Machine-learning estimates, not calculations

Formula & Symmetry & System & Functional & Remark & Result \\
\hline
molybdenite (MoS₂) & P6₃/mmc, No. 194 & nearest-neighbor B_Mo–Hf_Mo pair & ML-estimated HSE06 & shallow levels aren't counted & (0/-1) level's depth below the conduction band minimum 1.25 eV \\
A-type La₂O₃ & - & nearest-neighbor P_La–Oᵢ pair & ML-predicted HSE06 & shallow levels aren't counted & (+4/+2) level's depth below the conduction band minimum 4.63 eV \\
AlN & - & nearest-neighbor Nb_Al–V_Al pair & estimated HSE06 & shallow levels aren't counted & (-2/-3) level's depth below the conduction band minimum 0.26 eV \\
alpha-quartz SiO2 & P3221 & Ca on Si's site next to P on Si's site & ML-predicted HSE06 & shallow levels aren't counted & (0/-1) level's depth below the conduction band minimum 5.46 eV \\
InGaZnO₄ & P2/m, No. 10 & nearest-neighbor W_Ga–Nᵢ pair, an ordered alloy & ML-estimated HSE06 & shallow levels aren't counted & (+4/+3) level's depth below the conduction band minimum 2.39 eV \\
ZnO & - & nearest-neighbor Cu_Zn–Cu_Zn pair & estimated HSE06 & shallow levels aren't counted & (0/-1) level's depth below the conduction band minimum 0.03 eV \\
o-HfO₂ & Pca2₁, No. 29 & nearest-neighbor Si_Hf–Crᵢ pair & ML-predicted HSE06 & shallow levels aren't counted & (0/-1) level's depth below the conduction band minimum 1.26 eV \\
HfZrO₄ & Pc, No. 7 & nearest-neighbor Cd_Zr–Mg_Hf pair, an ordered alloy & ML-HSE06 & shallow levels aren't counted & (+1/0) level's depth below the conduction band minimum 4.96 eV \\
zinc-blende GaAs & F-43m & Ti on Ga's site next to interstitial H & ML-HSE06 & shallow levels aren't counted & (+1/0) level's depth below the conduction band minimum 0.96 eV \\
c-In₂O₃ & - & nearest-neighbor K_In–Hᵢ pair & surrogate HSE06 & shallow levels aren't counted & (+2/+1) level's depth below the conduction band minimum 2.51 eV \\